Estimates for ideal, clean interfaces

At the ML-predicted r2SCAN+rVV10 level, LiTa3O8 (110) (C2/c) with an InNbO4 (010) (P2/c) overlayer shows a work of separation per unit area of 0.8 J/m^2.
According to ML-predicted r2SCAN+rVV10, MoO3 (100) covered by Ce (001) (remark: this method failed a lab check: a work of adhesion's change between two substrates) has an interface separation energy of 4.7 J/m^2.
At the ML-predicted r2SCAN+rVV10 level, AlP (110) (F-43m) with a TiRu (100) (Pm-3m) overlayer (remark: this method failed a lab check: work of separation) shows a work of separation per unit area of 3.2 J/m^2.
According to ML-predicted r2SCAN+rVV10, MgBr2 (0001) (P-3m1) with a Ni3C (11-23) (R-3c) overlayer (remark: this method failed a lab check: work of separation) has a work of separation per unit area of 0.4 J/m^2.
At the ML-predicted r2SCAN+rVV10 level, Ag2BaSnSe4 (010) (I222) with a PdSi (011) (Pnma) overlayer (remark: this method failed a lab check: work of separation) shows a work of separation per unit area of 1 J/m^2.
According to ML-predicted r2SCAN+rVV10, Pm-3m PrMg(100) on Pm-3n Nb3Sn(111) has a work of separation per unit area of 2.6 J/m^2.
According to ML-predicted r2SCAN+rVV10, TiW (110) (Fd-3m) [bcc (110)] with a CaAg (001) (Cmcm) overlayer has a work of separation per unit area of 2.2 J/m^2.
According to ML-predicted r2SCAN+rVV10, Mg(0001) on SrF2(110) (fluorite structure) (remark: this method failed a lab check: a work of adhesion's change between two substrates) has an interface separation energy of 0.4 J/m^2.